Rough figures, taken from calculations and perturbed at random.

The short answer is that the approximate r²SCAN+rVV10 with HSE06 band edges ΦBn for I4/mmm In(101) on C2/m As2Te3(100) (remark: this method failed a lab check: a barrier's change between two metals on one substrate) is about -0.1 eV.
[approximate r²SCAN (VASP, relaxed)] The n-SBH change for a-Ti0.50(Si,Ge)0.50/Si0.5Ge0.5 interface model 10 with Se_Ge in plane 3 (site 3, first shell of 2 Ge and 2 Si) is about -0.43 eV.
The approximate r2SCAN meta-GGA prediction for the Ea for diffusion of Au migration by the vacancy mechanism in Mo (Im-3m, bcc, on Mo's site, paired with a vacancy of Mo) is 4.34 eV.
Q: What is the approximate r²SCAN (VASP, relaxed) n-SBH change for Sb-doped a-Ni0.50(Si,Ge)0.50/Si0.5Ge0.5 contact sample 4 (dopant on Si site 2, plane 5, coordination: 3 Ge + 1 Si)? A: -0.8 eV.
The value we adopt for the approximate r²SCAN+rVV10 with HSE06 band edges CBO (SiGe − Sb2S3) of the F-43m SiGe (110)/Pnma antimony trisulfide (100) heterointerface is -0.08 eV.
With exchange and correlation described by approximate HSE06 hybrid DFT, the pairing energy (positive = bound) for neutral defects for Hf replacing Ge complexed with an O monovacancy in α-quartz germanium dioxide is about -1.1 eV.
For Sb in place of As at the interface of Al0.25Ga0.75As on GaAs(001) (1.56×10¹⁴ per cm²), the energy to transfer the dopant from the Al0.25Ga0.75As interior to the interface at the approximate HSE06 hybrid DFT level of theory is about -0.08 eV.
Q: What is the approximate r²SCAN+rVV10 work of separation for P-3m1 BaMg2As2 (0001) covered by I4/mmm praseodymium oxytelluride (103)? A: 0.8 J/m².
Based on approximate r²SCAN+rVV10 with HSE06 band edges, the CBO (SnSe − GaSe) for 1L-tin selenide/1L-gallium selenide is estimated at about 0.56 eV.
[approximate PBE0] The pairing energy (positive = bound) for C_{Al}²⁻ + Ca_{Al}⁻ -> (C_{Al}-Ca_{Al})³⁻ for C on Al's site next to Ca on Al's site in alpha-Al2O3 (R-3c) (remark: the host may rearrange around C_Al(-2)) is 0.00 eV.
According to approximate HSE06 hybrid DFT, the metastable transition level ε(+/0) measured from the VBM for Sc on Hf's site next to Sn on Hf's site in monoclinic HfO2 (P21/c) equals 0.44 eV.
If approximate PBE0 is used for Mg on Al's site next to N on O's site in θ-Al2O3 (C2/m), the resulting transition level ε(0/-) measured from the VBM is 2.19 eV.
Applied to the I-42d copper aluminum disulfide (110)/I-42m copper zinc germanium sulfide (110) heterointerface, approximate r²SCAN+rVV10 with HSE06 band edges gives the VBO (CuAlS2 − Cu2ZnGeS4) as about 0.7 eV.
Result for Ca replacing Al complexed with F replacing O in α-alumina, approximate HSE06 hybrid DFT level, transition level ε(+/0) measured down from the CBM: about 7.06 eV.
